Estimates, from a fitted model

Columns: ML-estimated Debye characteristic temperature [kelvin]; ML-estimated melting point [kelvins]; ML-estimated formation enthalpy [eV/atom]; ML-estimated compression modulus [gigapascals]; ML-estimated volume per atom V₀ [Å³]
Mn₂.₆₆Rh₄.₉₂Ir₀.₀₈B₂ is 356, 1646, -0.42, 210, 12.21
F₂ (P6₃/mmc, hexagonal) is 156, 76.5, -0.22, 3.9, 15.11
CrEuSb₃ is 193, 1148, -0.54, 53, 25.8
InMg₂N is 327, 1176, -0.54, 63, 16.73
AgHfS₄Y is 236, 1627, -1.65, 73, 22.9
Mn2NiSb is 276, 1294, -0.24, 90, 15.06
Ba₀.₉₁Sr₀.₀₉Pb₃ is 130, 1020, -0.47, 34, 33.0
As₂LiLu is 258, 1478, -1.04, 67, 18.82